Machine-learning estimates, not calculations

According to estimated r2SCAN+rVV10, VRh3(100) deposited on MnPd(110) has a work of interfacial separation of 4.19 J/m^2.

According to estimated r2SCAN+rVV10, Im-3m Cr(100) on Cmcm Sr2Ta2O7(010) (remark: this method failed a lab check: work of separation) has a work of interfacial separation of 1.25 J/m^2.

At the estimated r2SCAN+rVV10 level, HfSi(001) deposited on YGa2(11-20) shows a work of interfacial separation of 2.09 J/m^2.

According to estimated r2SCAN+rVV10, WC(10-10) deposited on Y2BiO2(001) has a work of interfacial separation of 3.39 J/m^2.

At the estimated r2SCAN+rVV10 level, Ag(110) deposited on AgLaOS(102) (remark: this method failed a lab check: work of separation) shows a work of interfacial separation of 1.22 J/m^2.

According to estimated r2SCAN+rVV10, LaMg2(111) deposited on monoclinic MoO2(10-1) has a work of interfacial separation of 3.25 J/m^2.

According to estimated r2SCAN+rVV10, NbC(100) deposited on SiC2N4(110) (remark: this method failed a lab check: work of separation) has a work of interfacial separation of 0.64 J/m^2.

At the estimated r2SCAN+rVV10 level, InS(100) deposited on FeS2(100) shows a work of interfacial separation of 0.63 J/m^2.

At the estimated r2SCAN+rVV10 level, P-6m2 TaN(10-11) on Cmce Ga(001) shows a work of interfacial separation of 3.14 J/m^2.

According to estimated r2SCAN+rVV10, Hf5Ge3(10-10) deposited on NbAu2(10-11) has a work of interfacial separation of 3.89 J/m^2.

According to estimated r2SCAN+rVV10, WTe2(001) deposited on Ti5Si3(10-11) has a work of interfacial separation of 1.44 J/m^2.

According to estimated r2SCAN+rVV10, LaMg(110) deposited on Ir(110) has a work of interfacial separation of 4.64 J/m^2.

According to estimated r2SCAN+rVV10, β-W(111) deposited on CaMg2N2(0001) (remark: this method failed a lab check: work of separation) has a work of interfacial separation of 2.94 J/m^2.

At the estimated r2SCAN+rVV10 level, Pm-3m NiAl(110) on F-43m NiMnSb(111) shows a work of interfacial separation of 2.91 J/m^2.

According to estimated r2SCAN+rVV10, Au(001) on WSi-ended W5Si3(110) (W5Si3 structure) (remark: this method has passed no lab check, and failed one on pairs that react) has a work of separation (WoS) of 3.41 J/m^2.

At the estimated r2SCAN+rVV10 level, BeF2(10-10) deposited on tetragonal HfO2(100) shows a work of interfacial separation of 1.54 J/m^2.

According to estimated r2SCAN+rVV10, NbIr(101) deposited on YPd3(100) has a work of interfacial separation of 3.83 J/m^2.

According to estimated r2SCAN+rVV10, Al(001)/FeSi-structured RhSi(001) (remark: this method has passed no lab check, and failed one on pairs that react) has a work of separation (WoS) of 2.58 J/m^2.

At the estimated r2SCAN+rVV10 level, Pd2Ge(10-10) deposited on NiS(10-11) shows a work of interfacial separation of 1.87 J/m^2.

At the estimated r2SCAN+rVV10 level, Zn2SnO4(100) [spinel (110)] deposited on SrAs(10-10) shows a work of interfacial separation of 2.51 J/m^2.

According to estimated r2SCAN+rVV10, Fe2B(001) deposited on NiSi3P4(100) (remark: this method failed a lab check: work of separation) has a work of interfacial separation of 3.2 J/m^2.

At the estimated r2SCAN+rVV10 level, PdGa(110) deposited on SiC2N4(110) (remark: this method failed a lab check: work of separation) shows a work of interfacial separation of 0.45 J/m^2.

At the estimated r2SCAN+rVV10 level, I4/mmm In(101) on P6/mmm SrPd5(11-21) shows a work of interfacial separation of 2.72 J/m^2.

At the estimated r2SCAN+rVV10 level, Pm-3m TmAu(110) on Pm-3m BaSnO3(110) (remark: this method failed a lab check: work of separation) shows a work of interfacial separation of 2.61 J/m^2.

At the estimated r2SCAN+rVV10 level, Ta6S(001) deposited on FeAs2(010) (remark: this method failed a lab check: work of separation) shows a work of interfacial separation of 3.23 J/m^2.

According to estimated r2SCAN+rVV10, Co2AlSi2(01-11) deposited on monoclinic MoO2(100) has a work of interfacial separation of 1.68 J/m^2.

At the estimated r2SCAN+rVV10 level, P42/mnm TiO2(100) on I4/mmm OsAl2(101) shows a work of interfacial separation of 1.79 J/m^2.

According to estimated r2SCAN+rVV10, Nb3S4(10-10) deposited on SrIn2O4(001) (remark: this method failed a lab check: work of separation) has a work of interfacial separation of 2.1 J/m^2.

At the estimated r2SCAN+rVV10 level, InAs(110) deposited on SiGe(110) shows a work of interfacial separation of 1.43 J/m^2.

According to estimated r2SCAN+rVV10, Ni3Sn4(100) deposited on CdBr2(0001) [4H polytype] (remark: this method failed a lab check: work of separation) has a work of interfacial separation of 0.6 J/m^2.

According to estimated r2SCAN+rVV10, Ru(0001)/anti-rutile-structured Ti2N(101) (remark: this method has passed no lab check, and failed one on pairs that react) has a work of separation (WoS) of 4.13 J/m^2.

At the estimated r2SCAN+rVV10 level, WSi2(110) deposited on Sc2C(0001) shows a work of interfacial separation of 3.56 J/m^2.